Values estimated by a neural network for possibly hypothetical materials:

With ML-r2SCAN meta-GGA, we obtain for Ba6PdPAu2 (space group R3) a Poisson ratio of 0.337.